Estimated by a model fitted to DFT

With ML-predicted r2SCAN+rVV10, we obtain for cubic rubidium selenide (110) with a cubic HfIr$_3$(110) overlayer (remark: this method failed a lab check: work of separation) a work of separation of 1.4 J/m^2.

Calculations on cubic SiC$_2$N$_4$(100) with a cubic BaNbO$_3$(100) overlayer with ML-predicted r2SCAN+rVV10 (remark: this method failed a lab check: work of separation) yield a work of separation of 1.6 J/m^2.

Calculations on cubic praseodymium dihydride (111) with a cubic TmTl(111) overlayer with ML-predicted r2SCAN+rVV10 yield a work of separation of 1.45 J/m^2.

Calculations on cubic scandium antimonide (100) with a hexagonal niobium digermanide (10-10) overlayer with ML-predicted r2SCAN+rVV10 yield a work of separation of 1.63 J/m^2.

With ML-predicted r2SCAN+rVV10, we obtain for rhombohedral nickel(II) sulfide (11-20) with a rhombohedral diyttrium carbide (0001) overlayer a work of separation of 3.62 J/m^2.

Calculations on tetragonal titanium trialuminide (001) with a cubic Co$_2$FeAl(100) overlayer with ML-predicted r2SCAN+rVV10 yield a work of separation of 5.62 J/m^2.

Calculations on Pm-3m LaPd3(100) on Pa-3 PdSb2(100) with ML-predicted r2SCAN+rVV10 yield a work of separation of 2.42 J/m^2.

With ML-predicted r2SCAN+rVV10, we obtain for CuAu(101) on top of indium tantalate (−111) (remark: this method failed a lab check: a work of adhesion's change between two substrates) a work of separation of 0.96 J/m^2.

With ML-predicted r2SCAN+rVV10, we obtain for cubic ErMg(100) with an orthorhombic nickel monosilicide (001) overlayer a work of separation of 3.58 J/m^2.

Calculations on cobalt(0001) on top of graphite-structured carbon(0001) with ML-predicted r2SCAN+rVV10 (remark: this method failed its lab check) yield a work of separation of 0.3 J/m^2.

With ML-predicted r2SCAN+rVV10, we obtain for cubic copper(I) chloride (111)A with a trigonal platinum diselenide (0001) overlayer (remark: this method failed a lab check: work of separation) a work of separation of 0.28 J/m^2.

With ML-predicted r2SCAN+rVV10, we obtain for P63/mmc NiSb(10-10) on P63/mmc WB2(0001) a work of separation of 2.99 J/m^2.

Calculations on Fd-3m YNi2(100) on I4/mmm VNi3(001) with ML-predicted r2SCAN+rVV10 yield a work of separation of 4.54 J/m^2.

With ML-predicted r2SCAN+rVV10, we obtain for tetragonal iridium oxide (100) with a cubic ZrRh$_3$(110) overlayer a work of separation of 3.79 J/m^2.

With ML-predicted r2SCAN+rVV10, we obtain for tetragonal Ta$_2$Se(001) with a cubic nickel monoaluminide (111) overlayer a work of separation of 1.26 J/m^2.

Calculations on hexagonal cobalt(10-11) with an orthorhombic diniobium carbide (100) overlayer with ML-predicted r2SCAN+rVV10 yield a work of separation of 3.33 J/m^2.